Estimates, from a fitted model

compound | ML-estimated formation energy [eV/atom]
AlCr₃ | -0.15
MnN₃Na₃O₈ | -1.04
Ba₈Ir₄₄ | -0.06
O₁₃Se₄V₂ | -1.37
GeNb₂ | -0.47
NbCu₀.₅Ge₁.₅ | -0.39
Ca₂N₁₅SbW₉ | -0.49
Ba₂CrO₅ | -2.68
IOY (P4/nmm, No. 129) | -3.02
Cd₂Cl₁₀Cs₄Mg | -2.02
BaCl₂H₄S₂ | -1.09
TmMg2Ge9 | -0.21
Hf₂₃Lu₆ | -0.08
Cr₃W | 0.05
tellurium dibromide | -0.32
Ga₄Sr₃ | -0.47